Approximate values from a learned model for possibly hypothetical materials.

Calculations on BeTiN₂ [I4̄2d] (temperature: 300) with ML-r2SCAN+rVV10 yield an isotopically pure average lattice thermal conductivity at 300 K (r2SCAN, BTE) of 49 W m-1 K-1.
Calculations on the Td-WTe₂/1L MoSi₂N₄ junction with ML-r2SCAN+rVV10 with HSE06 band edges (remark: this method failed a lab check) yield an n-SBH of 0.95 eV.
With ML-r2SCAN+rVV10, we obtain for a-SiYOxNy (Si:Y = 75:25, O:N = 34:66) (remark: a learned potential made the glass) a ΔE_form of -1.91 eV per atom.
With ML-r2SCAN+rVV10 with HSE06 band edges, we obtain for an Ag atom occupying a Zn lattice site (AgZn) in ZnHg₄S₅ [R3m] (in the growth limit that most favours this defect) (remark: further charges may be stable) a defect formation energy with E_F halfway between the VBM and CBM of 0.38 eV.